Surrogate-model predictions

According to ML-r2SCAN+rVV10, the orthorhombic Sr2SnS4(100)/tetragonal copper gallium sulfide (110) interface has a work of separation of 0.72 J/m².

According to ML-r2SCAN+rVV10, the monoclinic niobium diarsenide (10-1)/orthorhombic Nb2B3(111) interface has a work of separation of 2.17 J/m².

According to ML-r2SCAN+rVV10, a molybdenum(110)/iridium monosilicide (011) stack (remark: this method has passed no lab check, and failed one on pairs that react) has a work of separation of 4.19 J/m².

According to ML-r2SCAN+rVV10, the AlB2-type yttrium disilicide (10-10)/cubic vanadium nitride (100) interface has a work of separation of 1.65 J/m².

According to ML-r2SCAN+rVV10, Fm-3m Au(100) on P63/mmc K3Sb(10-11) (remark: this method failed a lab check: work of separation) has a work of separation of 1.22 J/m².

At the ML-r2SCAN+rVV10 level, an aluminum(001)/Al-terminated titanium aluminum carbide 312 (0001) stack (remark: this method has passed no lab check, and failed one on pairs that react) shows a work of separation of 2.26 J/m².

According to ML-r2SCAN+rVV10, the orthorhombic dimolybdenum carbide (010)/orthorhombic SrCaSn(100) interface (remark: this method failed a lab check: work of separation) has a work of separation of 1.98 J/m².

According to ML-r2SCAN+rVV10, the hexagonal cobalt(0001)/rhombohedral diyttrium carbide (0001) interface has a work of separation of 3.41 J/m².

According to ML-r2SCAN+rVV10, Pm-3m NbIr3(100) on Fm-3m Rh(110) has a work of separation of 5.39 J/m².

According to ML-r2SCAN+rVV10, a Cu3Au(111)/tantalum disilicide (0001) stack (remark: this method has passed no lab check, and failed one on pairs that react) has a work of separation of 3.4 J/m².

At the ML-r2SCAN+rVV10 level, Im-3m W(100) on P63/mmc Hf(10-11) shows a work of separation of 5.65 J/m².

At the ML-r2SCAN+rVV10 level, the monoclinic Ti8Se3(001)/ZrSi2-type hafnium digermanide (021) interface shows a work of separation of 2.59 J/m².